According to ML-DFT (r2SCAN), Li2Ba2US5 (space group C2/m) has an electronic permittivity by r2SCAN of 5.18.
According to ML-DFT (r2SCAN), amorphous Zr0.48Si0.31Hf0.21OxNy (N/(N+O) = 0.32) (remark: a learned potential made the glass) has a static dielectric constant of 18.7.
According to ML-r²SCAN+rVV10 with HSE06 band edges, the TaSe2–MoSe2 monolayer interface (remark: this method failed a lab check) has an electron barrier of 1.58 eV.
According to ML-r²SCAN+rVV10, the HfTe2–HfS2 monolayer interface has a unrelaxed work of separation of 0.22 J/m².
According to ML-DFT (r2SCAN), Sr16CoCu5AgAu5 (space group Cmm2) has an estimated band gap of 0.00 eV.
According to ML-DFT (r2SCAN), amorphous Al41La39Si20 oxide (remark: a learned potential made the glass) has a formation energy of -3.36 eV/atom.
At the ML-r²SCAN+U level, HNiAsS4 (space group Pnma) shows an electron effective mass of 1.16 m_e.
According to ML-DFT (r2SCAN), Mn3SnI (space group Pm-3m) has a mean linear thermal expansion at 300 K of 21.6 ppm/K.
According to ML-DFT (r2SCAN), CaAg6O8 (space group Fm-3m) has an estimated band gap of 0.00 eV.
According to ML-r²SCAN+rVV10, Be2N2OF8 (space group P-1) has a formation energy of -2.13 eV/atom.
According to ML-BEEF-vdW, on RPBE's structures, the (103) SrCu2As2 surface (space group I4/mmm) has an adsorption energy of H by BEEF-vdW of 0.26 eV.
According to ML-r²SCAN with HSE06's shift, amorphous Al70B30 oxynitride with 5% N (remark: a learned potential made the glass; this method failed a lab check) has an estimated Tauc gap of 5.97 eV.
According to ML-DFT (r2SCAN), the (100) CsYP2Se6 surface (space group Pnnm) (from the bulk band edges) has an ionization potential of 5.34 eV.
According to ML-r²SCAN+rVV10 with HSE06 band edges, Rh(111) on SnO2-ended BaSnO3(001) (cubic perovskite structure) has an electron barrier of 0.33 eV.
According to ML-DFT (r2SCAN), amorphous In0.38B0.34Al0.17La0.11OxNy (N/(N+O) = 0.22) (remark: a learned potential made the glass) has a static dielectric constant of 13.7.
At the ML-r²SCAN+rVV10 level, MgZnF4 (space group I41/amd) shows a formation energy of -3.20 eV/atom.
At the ML-r²SCAN+rVV10 level, the (010) surface of AgSn2P3 (space group Cc) shows a surface energy of 0.78 J/m2.
At the ML-hybrid DFT (HSE06) level, Sr3AlB2O6F3 (space group P-1) shows an electronic permittivity of 2.55.
At the ML-DFT (r2SCAN) level, the (01-12) In2SbP surface (space group R3m) shows a work function of 4.52 eV.
At the ML-DFT (r2SCAN) level, SbCo on amorphous ZrO2 (remark: a learned potential made the glass; this method failed a lab check) shows an effective work function of 4.73 eV.
According to ML-r²SCAN+rVV10, a film of Au (001) on rock salt-structured VN (110) (remark: this method failed a lab check) has a work of separation of 2.23 J/m².
According to an ML model of a dielectric-dependent hybrid + spin-orbit coupling, the junction between CaTi0.5Hf0.5O3 and KNbO3 (substrate: NaTa0.25Nb0.75O3(001)) (remark: this method failed a lab check) has a hole barrier from the first layer into the second of -0.13 eV.
According to ML-DFT (r2SCAN), CsK3TePbO7 (space group I4/mmm) has an electronic permittivity of 3.52.
At the ML-r²SCAN+rVV10 with HSE06 band edges level, I-4 ZnAl2Se4(100) on R-3m CuAlO2(01-12) shows a valence offset (film less substrate) of -1.50 eV.